formula, space group, system, theory, remark, result
BCo2Mn2, "P-3m1, no. 164", -, ML-r²SCAN, -, predicted electronic band gap 0.0 eV
Zr-ended SrZrO3(101)/Cr(110) interface, -, -, ML-r2SCAN+rVV10 with HSE06 band edges, -, Φ_Bn 1.5 eV
BiScTe3, "R3c, no. 161", -, ML-r2SCAN+rVV10, -, incompressibility 41 GPa
amorphous SiO2/HfO2 stack with an oxide layer whose cations are 75% niobium and 25% beryllium, -, -, ML-r²SCAN, a learned potential made the glass; this method failed a lab check; the HfO2 is largely crystalline, V_t shift -0.12 V
"SrTi0.25Zr0.75O3–BiScO3 heterointerface, strained to BiIn0.75Lu0.25O3 (001)", -, -, an ML model of a dielectric-dependent hybrid+SOC, this method failed a lab check, conduction band offset of BiScO3 with respect to SrZr0.75Ti0.25O3 -0.4 eV
MoSSe, "P-6m2, no. 187", "Se-site Br (BrSe), under the most favorable growth conditions for the defect", ML-r2SCAN+rVV10 with HSE06 band edges, further charges may be stable, formation energy ΔE_f with the Fermi level at the center of the bandgap 0.7 eV
Al2CoNb, "P4/mmm, no. 123", -, ML-r²SCAN, -, predicted electronic band gap 0.0 eV
CaLa8Pd6, "R-3, no. 148", (21-34)-oriented surface, an ML model of the study of adsorption in HSE06+D4 (starting from r2SCAN's structures), -, S adsorption energy (HSE06+D4) -3.7 eV
GeSe4SiTb6, "Cm, no. 8", (010)-oriented surface, ML-r²SCAN, -, work function 3.1 eV
La3USbAs, P21/m, -, ML-r²SCAN, -, formation energy -1.0 eV atom⁻¹
CaLa2O6Sn, "C2/c, no. 15", -, ML-r²SCAN, -, rigidity modulus 54 GPa
AgSn, "P63/mmc, no. 194", "Ag diffusing interstitially, path: the easiest", ML-r2SCAN on a learned potential's paths, -, migration energy 0.2 eV
CrIr3Y2, "R-3m, no. 166", -, ML-PBEsol+SOC, -, resistivity ρ at 300 K 72 μΩ·cm
N3H glass (1.638 g/cc), -, -, ML-r2SCAN+rVV10, a learned potential made the glass, E 39 GPa
As3PSn2Zn2, "C2, no. 5", P vacancy (VP), ML-DD-RSH-CAM, further charges may be stable, transition level ε(1+/0) measured from the VBM 0.4 eV
Nb5Sn3, "I4/mcm, no. 140", (101)-oriented surface, ML-r²SCAN, -, surface energy σ 1.7 J/m2
amorphous Sb84Sc16 oxynitride with 35% N, -, -, ML-r²SCAN, a learned potential made the glass, form. energy -1.3 eV atom⁻¹
BaO(001)/La(111) interface, -, -, ML-r2SCAN+rVV10 with HSE06 band edges, -, Φ_Bn 0.0 eV
Y6Se5S, C2/m, (131) surface, ML-r²SCAN, -, surface energy σ 0.6 J/m2
H13C15NCl10O8, "P21/c, no. 14", "neutral O vacancy (VO), μ_O at the O-rich limit", ML-r²SCAN, -, defect formation energy 1.9 eV
AgAl5Te8, "C2, no. 5", -, ML-HSE06, -, predicted electronic band gap 1.6 eV
Hf2Ni/Cd2SeTe(001) Schottky contact, -, -, ML-r²SCAN, -, interfacial energy γ -0.1 J/m2
GeO2, "P21/c, no. 14", antisite O on the Ge sublattice (OGe), ML-DD-RSH-CAM, further charges may be stable, acceptor ionization energy (0/1−) 3.5 eV
BaMg3GeN4, P-1, -, ML-r²SCAN, -, incompressibility 114 GPa
O4SiZn2-II, -, Si-site Ir (IrSi), "an ML model of the study of a defect (r2SCAN, against HSE06's band edges)", further charges may be stable, defect formation energy at mid-gap under the most favorable growth conditions 3.0 eV
Sm3AlCoTcO9, P-1, -, ML-r²SCAN, -, formation energy -3.0 eV atom⁻¹
CoO6SnY2, "R3, no. 146", -, ML-r2SCAN+U and HSE06, -, electronic dielectric constant 3.9
tetragonal GeO2(100)/LiI(100) junction, -, -, ML-r2SCAN+rVV10 with HSE06 band edges, -, valence band offset of GeO2 with respect to LiI -3.1 eV
LiCaZnAlO4, I-4, interstitial N, "an ML model of the study of a defect (r2SCAN, against HSE06's band edges)", further charges may be stable, defect formation energy at mid-gap under the most favorable growth conditions 5.2 eV
Ge2O5S8Sn4Sr, "P21/c, no. 14", "Sr vacancy (V(Sr)) diffusion, ion charge: 2, path: the easiest", ML-r2SCAN+rVV10 on a learned potential's paths, -, migration energy 1.9 eV
amorphous Si70Y20Ca10 oxynitride with 47% N, -, -, ML-r2SCAN+rVV10, a learned potential made the glass, density ρ 3.4 g/cm3
AgCa4Cl2CrFe2O10, "Cm, no. 8", -, ML-HSE06, -, electronic dielectric constant 5.2